According to ML-r²SCAN+rVV10, C20H30N4O10 in R3c, no. 161 has a m_e* of 12.3 m_e.

According to ML-r²SCAN+rVV10, Cr26H38N4NiO4 in P-1, no. 2 has a m_e* of 7.1 m_e.

According to ML-r²SCAN+rVV10, Cs2SnSeTe2 in C2/m has a m_e* of 0.83 m_e.

According to ML-r²SCAN+rVV10, Tl(NH3)2I in C2/c has a m_e* of 0.68 m_e.

At the ML-r²SCAN+U level, AlInCo2F12 in C2/c, no. 15 shows a m_e* of 39 m_e.

According to ML-DFT-r2SCAN, LiLa(SO4)2 in P-3m1, no. 164 has a m_e* of 8.5 m_e.

According to ML-DFT-r2SCAN, Ta3Nb2H5N10 in P2/c, no. 13 has a m_e* of 1.22 m_e.

According to ML-DFT-r2SCAN, BaPbSeBrF in P4/nmm, no. 129 has a m_e* of 0.30 m_e.

At the ML-r²SCAN+U level, MnP4O12 in P21, no. 4 shows a m_e* of 10.1 m_e.

At the ML-r²SCAN+rVV10 level, C4H6FLiN2O6S in P-1, no. 2 shows a m_e* of 12.1 m_e.

According to ML-r²SCAN+rVV10, Tl2TiCl6 in I4/mmm, no. 139 has a m_e* of 2.22 m_e.

At the ML-r²SCAN+rVV10 level, PtP4F12 in I-43m shows a m_e* of 3.4 m_e.

At the ML-DFT-r2SCAN level, Ba6Zr5O15 in P-4, no. 81 shows a m_e* of 0.88 m_e.

At the ML-DFT-r2SCAN level, KAlSn2F8 in I4/m, no. 87 shows a m_e* of 1.05 m_e.

At the ML-DFT-r2SCAN level, Na6SbN5 in P63/mcm shows a m_e* of 0.61 m_e.

According to ML-DFT-r2SCAN, AcInF6 in Fm-3m, no. 225 has a m_e* of 0.61 m_e.

At the ML-r²SCAN+rVV10 level, K6CaCl8 in Pm-3n, no. 223 shows a m_e* of 0.48 m_e.

At the ML-DFT-r2SCAN level, Ba2SrCa7Pb14S24 in Pmn21, no. 31 shows a m_e* of 0.34 m_e.

At the ML-r²SCAN+U+rVV10 level, RbLiZnI4 in I-4 shows a m_e* of 0.53 m_e.

According to ML-r²SCAN+rVV10, C30H30Gd2N2O16 in P-1, no. 2 has a m_e* of 13.4 m_e.

According to ML-r²SCAN+rVV10, Fr2SiCl6 in Fm-3m, no. 225 has a m_e* of 0.59 m_e.

According to ML-r²SCAN+rVV10, GeTiO3 in C2/m, no. 12 has a m_e* of 2.47 m_e.

At the ML-r²SCAN+rVV10 level, Cs5NpSe5 in C2/m, no. 12 shows a m_e* of 5.6 m_e.

According to ML-DFT-r2SCAN, Pb2ZnF8 in C2/m, no. 12 has a m_e* of 1.31 m_e.